Sr3Pu2Al4H3Cl19 in P4/nmm | ML-r2SCAN meta-GGA | electron mass (in the ab plane): 27.9 m_e
potassium tetraperoxotantalate in I-42m | ML-r2SCAN meta-GGA | electron mass (in the ab plane): 2.11 m_e